Surrogate-model predictions

compound & functional & remark & interfacial work of separation [J m-2] \\
\hline
TiN(001) on Si2N2O(010) (sinoite structure) & ML-predicted r2SCAN+rVV10 & this method failed its lab check & 1.82 \\
I4/mcm Ir$_3$Si(101) deposited on Pbcm PbO(100) & ML-predicted r2SCAN+rVV10 & this method failed a lab check: work of separation & 1.08 \\
Fm$\bar{3}$m NbN(100) deposited on R$\bar{3}$m KTbS$_2$(10$\bar{1}$1) & ML-predicted r2SCAN+rVV10 & this method failed a lab check: work of separation & 0.74 \\
P$\bar{6}$m2 TaN(10$\bar{1}$0) deposited on Pm$\bar{3}$m BaZrO$_3$(100) & ML-predicted r2SCAN+rVV10 & this method failed a lab check: work of separation & 1.7 \\